These calculated values have been blurred a little, so none is exact.

For Nb on Hf's site next to S on O's site in monoclinic HfO2 (P21/c) (remark: a level of Nb_Hf–S_O may be missing), we find the approximate DFT-HSE06 metastable E_CBM - E(+/2+) to be 4.42 eV.
For reference, the approximate HSE06 + spin-orbit coupling VBO (GaSb − In0.75Al0.25As) for GaSb/In0.75Al0.25As on GaSb(001) is about 0.57 eV.
Note that the approximate r²SCAN+rVV10 with HSE06 band edges VBO (CdSe − SrNiF6) for a cadmium selenide (10-10) [P63mc]/SrNiF6 (10-10) [R-3m] heterostructure is about 2.81 eV.
Modelling the Va_N–B_Ga center in wurtzite GaN (#186) with approximate DFT-HSE06, one finds that the binding energy of the complex (energy cost of separating the pair) for neutral defects is about 1.2 eV.
For substitutional Te on Ge or Si sites at the Ge/Si0.25Ge0.75(001) interface (at a coverage of 1.59 × 10¹⁴ atoms cm⁻²) (remark: the alloy is an ordered stand-in), approximate DFT-HSE06 gives the bulk-to-interface segregation energy ΔE_seg (Si0.25Ge0.75 bulk reference) as about 0.01 eV.
The table lists the approximate DFT-HSE06 E(0/+) - E_VBM for the Va_O–Va_Hf center in baddeleyite-type HfO2 (remark: the host may rearrange around v_Hf–v_O(+1); the host may rearrange around v_Hf–v_O(0)) as 1.40 eV.
Q: What is the approximate DFT-r2SCAN E_seg at the most stable site for Zr dissolved in Co (hcp) at 400 K? A: -0.83 eV.
For the segregation energy with respect to a bulk site for the antimony impurity occupying silicon site 1 in plane 4, surrounded by 4 Si, at an amorphous Zr0.50Si0.50 contact on silicon (sample 2), the approximate r²SCAN (VASP, unrelaxed) value is -0.06 eV.
Checked the approximate PBE0 E(2-/-) - E_VBM for the Mg_Al–Hf_Al center in α-Al2O3 and got about 8.32 eV.
This section concerns the rock salt-type magnesium oxide (001)/aluminum (001) interface (remark: this method failed a lab check: a work of adhesion's change between two substrates), whose work of separation in approximate r²SCAN+rVV10 is about 0.57 J/m2.
Our approximate DFT-HSE06 estimate of the binding energy of the complex (energy cost of separating the pair) for neutral defects for the H_i–C_O center in monoclinic HfO2 (#14) is about 4.4 eV.
